Estimated by a model fitted to DFT

zircon, ZrSiO4, interstitially diffusing Ga with charge +1 by ML-HSE06 → migration barrier 0.22 eV
GaP, -2 state of diffusing C interstitials, zinc-blende by ML-estimated r2SCAN → rate-limiting migration barrier 1.09 eV
HfSiO4 (I41/amd), interstitial Bi diffusion, zircon-type, charge +3 by estimated HSE06 → migration barrier 1.34 eV
SiO2, interstitial Cr in the +1 charge state, α-quartz by ML-r2SCAN → migration energy 0.36 eV
diamond, Se_C–V_C complex carrying total charge +2 by ML-predicted r2SCAN → diffusion barrier 9.16 eV
TiO2 (I41/amd), interstitial Sb diffusion, anatase, charge -1 by ML-r2SCAN → kinetic barrier to long-range diffusion 1.05 eV
SiC (P63mc), Ca migration by the interstitial mechanism, 4H, charge +2 by surrogate r2SCAN → activation energy for migration 2.26 eV
zinc-blende BAs, interstitial Ni in the +1 charge state by surrogate r2SCAN → long-range migration barrier 1.04 eV
CaF2, substitutional Si on the Ca sublattice diffusing with a Ca vacancy [0], fluorite-type by ML-predicted r2SCAN → long-range migration barrier 2.12 eV
LaAlO3 (R-3c), As migration by the interstitial mechanism, rhombohedral, charge +3 by estimated r2SCAN → hopping barrier for long-range diffusion 2 eV
Y2O3 (Ia-3), Mn_i^+1, bixbyite by ML-estimated r2SCAN → energy barrier for diffusion (excluding formation) 0.91 eV
ZrO2, diffusing Re interstitials with charge +3, tetragonal by surrogate r2SCAN → migration barrier 2.25 eV